Approximate values from a learned model for known or invented materials (not first-principles results)

Calculations on RbTe3As3PbIBr9 in I-4, #82 with ML-r²SCAN+rVV10 yield a predicted smallest direct band-gap energy Eg,dir of 1.6 eV.
Calculations on AuLaSrTe3 in Cmcm, #63 with ML-r²SCAN+rVV10 yield a predicted smallest direct band-gap energy Eg,dir of 1.3 eV.
Calculations on ZnRb2Br4 in P2_1/m, #11 with ML-DFT-HSE06 yield a predicted smallest direct band-gap energy Eg,dir of 4.9 eV.
Calculations on TaCu3Te4 in I-4c2, #120 with ML-r²SCAN+rVV10 yield a predicted smallest direct band-gap energy Eg,dir of 1.6 eV.
Calculations on Rb2Sc2PuTe6 in C2/m with ML-DFT-HSE06 yield a predicted smallest direct band-gap energy Eg,dir of 0.9 eV.
With ML-DFT-HSE06, we obtain for Tl2PuHBr2Cl3 in P1, #1 a predicted smallest direct band-gap energy Eg,dir of 2.1 eV.
Calculations on CuHgInS3 in P2221 with ML-DFT-HSE06 yield a predicted smallest direct band-gap energy Eg,dir of 0.8 eV.
With ML-DFT-r2SCAN, we obtain for AgCaP in Pnma, #62 a predicted smallest direct band-gap energy Eg,dir of 0.4 eV.
Calculations on CuCsO2 in I4_1/a, #88 with ML-r²SCAN+U yield a predicted smallest direct band-gap energy Eg,dir of 1.6 eV.
With ML-DFT-r2SCAN, we obtain for Rb3Te2O8 in R-3m, #166 a predicted smallest direct band-gap energy Eg,dir of 0.6 eV.
With ML-GW (G₀W₀@r²SCAN), we obtain for ordered BeS0.6Se0.4 in I-4m2, #119 a predicted smallest direct band-gap energy Eg,dir of 4.5 eV.
Calculations on MoSn2O7 in P-1, #2 with ML-r²SCAN+rVV10 yield a predicted smallest direct band-gap energy Eg,dir of 2.1 eV.
With ML-DFT-HSE06, we obtain for LiCeBiS4 in Imma a predicted smallest direct band-gap energy Eg,dir of 1.7 eV.
Calculations on Al7S10 in R32, #155 with ML-r²SCAN+rVV10 yield a predicted smallest direct band-gap energy Eg,dir of 3.3 eV.
Calculations on C20H14Br2O2 in P-1, #2 with ML-DFT-HSE06 yield a predicted smallest direct band-gap energy Eg,dir of 3.5 eV.
With ML-DFT-HSE06, we obtain for RhFe3Cu2O8 in C2/m, #12 a predicted smallest direct band-gap energy Eg,dir of 1.8 eV.
Calculations on Cr2YKO8 in I-4m2, #119 with ML-DFT-HSE06 yield a predicted smallest direct band-gap energy Eg,dir of 3.6 eV.
With ML-DFT-r2SCAN, we obtain for NiSeS in Pmn21 a predicted smallest direct band-gap energy Eg,dir of 0.6 eV.
With ML-DFT-HSE06, we obtain for Ca3(AsO4)2 in Amm2 a predicted smallest direct band-gap energy Eg,dir of 5.7 eV.
Calculations on ScRb2F5 in C2/m, #12 with ML-DFT-HSE06 yield a predicted smallest direct band-gap energy Eg,dir of 8.9 eV.
Calculations on MnMg2Te3 in Cc, #9 with ML-DFT-HSE06 yield a predicted smallest direct band-gap energy Eg,dir of 3.3 eV.
With ML-r²SCAN+rVV10, we obtain for ThSrN2 in R-3m, #166 a predicted smallest direct band-gap energy Eg,dir of 1.3 eV.
Calculations on PdGeS in Pca2_1, #29 with ML-DFT-HSE06 yield a predicted smallest direct band-gap energy Eg,dir of 1.0 eV.
With ML-DFT-HSE06, we obtain for Cu2BiAgF8 in C222, #21 a predicted smallest direct band-gap energy Eg,dir of 3.5 eV.
Calculations on WMoBi2Cr2O12 in P4/mmm, #123 with ML-r²SCANh yield a predicted smallest direct band-gap energy Eg,dir of 1.7 eV.
Calculations on HfLaSbO5 in P4/mmm, #123 with ML-DFT-r2SCAN yield a predicted smallest direct band-gap energy Eg,dir of 2.0 eV.
With ML-DFT-r2SCAN, we obtain for SrGe3S4 in Ibam a predicted smallest direct band-gap energy Eg,dir of 1.1 eV.
With ML-r²SCAN+rVV10, we obtain for ZnSi2HgS13 in Pmma, #51 a predicted smallest direct band-gap energy Eg,dir of 2.1 eV.
Calculations on Cs8AuTl6In5 in R-3c with ML-r²SCAN+rVV10 yield a predicted smallest direct band-gap energy Eg,dir of 0.9 eV.
Calculations on VCaNa5P4 in Cc, #9 with ML-DFT-r2SCAN yield a predicted smallest direct band-gap energy Eg,dir of 1.3 eV.
With ML-r²SCAN+rVV10, we obtain for C5H4BrNO in Pna2_1, #33 a predicted smallest direct band-gap energy Eg,dir of 3.6 eV.
With ML-DFT-HSE06, we obtain for GaNaS3O6Cl4 in Pnma, #62 a predicted smallest direct band-gap energy Eg,dir of 4.3 eV.